| compound | space group | system | functional | remark | result |
|---|---|---|---|---|---|
| Li2Cr3N4 | R-3m | - | ML-r2SCAN meta-GGA | - | mean atomic volume 8.73 Å^3/atom |
| Cs16Ru7VO32 | P2/m | - | ML-PBE0 | - | maximum magnetic moment on an individual atom 0.93 μB |
| TbAgTeSe | P21 | - | ML-r2SCAN+rVV10 | - | largest frequency gap in the phonon band structure 1 cm^-1 |
| La3Mg2Ag3In | Amm2 | - | ML-r2SCAN meta-GGA | - | resistivity–mean free path product (ρλ) 19.6 ×10⁻¹⁶ Ω m² |
| Ba$_{3}$Zn$_{3}$(TeO$_{6}$)(AsO$_{4}$)$_{2}$ | #150 | - | ML-r2SCAN meta-GGA | - | largest shear piezoelectric strain coefficient 13.5 pC/N |
| HgTi$_{2}$O$_{5}$ | #5 | - | ML-r2SCAN meta-GGA | - | maximum k_t² 2.62 % |
| La2RhAu3 | Pmm2 | - | ML-r2SCAN meta-GGA | - | ratio of absorption cross-section to particle volume for a small sphere suspended in water at wavelengths of 400 to 700 nm 17.1 μm²/μm³ |
| Ni$_{2}$ZrSi | #194 | - | ML-r2SCAN meta-GGA | - | lowest plasmon frequency 17.0 eV |
| MnFeRhSi | F-43m | - | ML-r2SCAN meta-GGA | - | resistivity–mean free path product (ρλ) 19.0 ×10⁻¹⁶ Ω m² |
| BaBeMnS$_{3}$ | #63 | at a temperature of 300 K | ML-r2SCAN meta-GGA | - | percentage of lattice thermal conductivity from wave-like tunnelling 9.9 |
| MgNiIrAl | F-43m | - | ML-r2SCAN meta-GGA | - | rms band velocity at the Fermi level 6.36 ×10⁵ m/s |
| Cr$_{2}$Sn$_{2}$C | #164 | - | ML-r2SCAN meta-GGA | - | maximum magnetic moment on an individual atom 2.25 μB |
| YMn₃NbCo₂Ge₆ | P4/nmm | - | ML-r2SCAN meta-GGA | - | reflectance at 633 nm 51.2 % |
| YF$_{3}$ (111) covered by Sc (0001) | - | - | ML-r2SCAN+rVV10 | this method failed a lab check | wetting angle 98 degrees |
| Sc2Ga2GeS8 | Cmc21 | - | ML-r2SCAN meta-GGA | - | zone-center wavenumber ν$_{LO}$ of the highest longitudinal mode 446 cm^-1 |
| PbW$_{2}$O$_{8}$ | #47 | - | ML-r2SCAN meta-GGA | - | estimated bandgap volume deformation potential α$_{V}$ -3.68 eV |
| C₁₂H₂₅F₃AgN₄ | R3 | - | ML-r2SCAN+rVV10 shifted to the HSE06 gap | - | refractive index along the c axis at 589 nm 1.58 |
| BiScS$_{3}$ | #11 | - | ML-r2SCAN+rVV10 | - | vibrational Helmholtz free energy at 50 K 34.4 meV atom⁻¹ |
| Gd$_{2}$GeO$_{5}$ | #63 | V$_{Gd}$, optimal growth conditions for forming the defect | ML-r2SCAN with HSE06 band edges | further charges may be stable | defect formation energy ΔH$_{D}$,q (q = +2, E$_{F}$ = E$_{V}$) 3.74 eV |
| MoN$_{2}$F$_{5}$ | #71 | - | ML-r2SCAN+U+rVV10 | - | specific heat at constant volume at 298 K 0.727 J/g·K |
| ScAlCu$_{2}$As$_{2}$S$_{2}$ | #122 | - | ML-r2SCAN meta-GGA | - | ionic permittivity 4.01 |
| Cd2Sc2O5 | P-1 | - | ML-r2SCAN shifted to the HSE06 gap | - | absorption threshold for vertical transitions at α = 1 μm⁻¹ 3.85 eV |
| Na$_{2}$Sr$_{3}$I$_{8}$ | #12 | - | ML-r2SCAN+rVV10 | - | largest frequency gap in the phonon band structure 8 cm^-1 |
| Mo$_{2}$C (110) covered by Li (110) | - | - | ML-r2SCAN+rVV10 | this method failed a lab check | wetting angle 0 degrees |